According to ML-r2SCAN+rVV10, NpAg3Se3S (R3m) has a bulk modulus of 44.7 GPa. At the ML-r2SCAN+U level, the magnesium uranium oxide MgU10O28 (P-1) shows a bulk modulus of 139 GPa. According to ML-r²SCAN, Mg2CoPt intermetallic (P4/mmm) has a bulk modulus of 101 GPa. According to ML-r²SCAN, WCoPt6 intermetallic (C2/m) has a bulk modulus of 268 GPa.